Estimated by a model fitted to DFT

* monoclinic hafnium dioxide, As_Hf–F_i complex: ML-HSE Eb for (As_Hf-F_i)^{-2} from As_Hf^{-1} + F_i^{-1} (isolated defects minus complex) 0.17 eV
* 3C-carborundum, B_C–Cl_C complex: ML-HSE Eb for (B_C-Cl_C)^{+2} from B_C^{-1} + Cl_C^{+3} (isolated defects minus complex) 1.49 eV
* alpha-gallium(III) nitride, C_N–Nb_Ga complex: estimated HSE Eb for Fermi level in the middle of the gap (isolated defects minus complex) 1.5 eV
* ordered Hf0.5Zr0.5O2 in No. 7, Cd_Hf–Zn_Hf complex, ordered alloy phase: ML-estimated HSE Eb for (Cd_Hf-Zn_Hf)^{+2} from Cd_Hf^{+1} + Zn_Hf^{+1} (isolated defects minus complex) 0.68 eV